Estimates for ideal, clean interfaces

## Ni(111) on Ga2O3(100) (β-gallia structure)
ML-r2SCAN+rVV10 results
remark: this method failed a lab check: a work of adhesion's change between two substrates
ideal work of separation (W<sub>sep</sub>): 1.25 J/m2

## I41/a SrAu2O4(110) on Fm-3m KH(110)
ML-r2SCAN+rVV10 results
separation work: 1.84 J/m2

## cubic HoTl (110)/cubic BaF<sub>2</sub> (111) interface
ML-r2SCAN+rVV10 results
remark: this method failed a lab check: work of separation
separation work: 0.8 J/m2

## cubic ScNiSb (110)/cubic RbH (110) interface
ML-r2SCAN+rVV10 results
separation work: 1.36 J/m2

## cubic V (110)/monoclinic LaNbO<sub>4</sub> (22-1) interface
ML-r2SCAN+rVV10 results
remark: this method failed a lab check: work of separation
separation work: 2.33 J/m2

## Pm-3n V3Sb(110) on F-43m GaSb(110)
ML-r2SCAN+rVV10 results
remark: this method failed a lab check: work of separation
separation work: 3.49 J/m2

## Pa-3 PtAs2(100) on R-3m LiRhO2(10-14)
ML-r2SCAN+rVV10 results
separation work: 1.77 J/m2

## orthorhombic WP<sub>2</sub> (111)/TiSi<sub>2</sub> (021) [Cmcm] interface
ML-r2SCAN+rVV10 results
separation work: 2.46 J/m2

## cubic CaF<sub>2</sub> (111)/tetragonal SnO (001) interface
ML-r2SCAN+rVV10 results
separation work: 0.2 J/m2

## orthorhombic PtO<sub>2</sub> (100)/monoclinic Ga<sub>2</sub>O<sub>3</sub> (100) interface
ML-r2SCAN+rVV10 results
separation work: 1.62 J/m2

## orthorhombic PdGe (011)/rhombohedral Bi<sub>2</sub>Se<sub>3</sub> (0001) interface
ML-r2SCAN+rVV10 results
remark: this method failed a lab check: work of separation
separation work: 0.48 J/m2

## Pnma NiGe(001) on Cmcm Hf3AlN(001)
ML-r2SCAN+rVV10 results
separation work: 3.16 J/m2

## rhombohedral PdCoO<sub>2</sub> (0001)/cubic TaC (100) interface
ML-r2SCAN+rVV10 results
separation work: 3.96 J/m2

## cubic ZrB<sub>12</sub> (111)/tetragonal RuO<sub>2</sub> (101) interface
ML-r2SCAN+rVV10 results
separation work: 3.84 J/m2

## tetragonal FePt (101)/tetragonal TiH<sub>2</sub> (101) interface
ML-r2SCAN+rVV10 results
separation work: 2.99 J/m2

## P4/mbm Hf3Si2(100) on Fm-3m Na2Se(110)
ML-r2SCAN+rVV10 results
remark: this method failed a lab check: work of separation
separation work: 1.34 J/m2

## tetragonal BaTiO<sub>3</sub> (210)/rhombohedral CdCl<sub>2</sub> (0001) interface
ML-r2SCAN+rVV10 results
separation work: 0.33 J/m2

## orthorhombic Mo<sub>2</sub>C (010)/hexagonal Ho (0001) interface
ML-r2SCAN+rVV10 results
separation work: 4.01 J/m2

## I4/mmm NbGa3(101) on Cmc21 WP2(010)
ML-r2SCAN+rVV10 results
separation work: 2.75 J/m2

## cubic Cu (110)/rhombohedral GeTe (11-20) interface
ML-r2SCAN+rVV10 results
remark: this method failed a lab check: work of separation
separation work: 1.87 J/m2

## TiO<sub>2</sub> (100) [P4<sub>2</sub>/mnm]/rhombohedral Ba<sub>2</sub>PCl (10-14) interface
ML-r2SCAN+rVV10 results
separation work: 0.93 J/m2

## tetragonal ZrAl<sub>3</sub> (001)/tetragonal FePt (101) interface
ML-r2SCAN+rVV10 results
separation work: 3.88 J/m2

## TiAl(101) on TiAl-ended Ti3AlN(001) (antiperovskite structure)
ML-r2SCAN+rVV10 results
remark: this method has passed no lab check, and failed one on pairs that react
ideal work of separation (W<sub>sep</sub>): 3.1 J/m2

## tetragonal FeNi (001)/cubic Ni<sub>3</sub>Si (111) interface
ML-r2SCAN+rVV10 results
separation work: 4.4 J/m2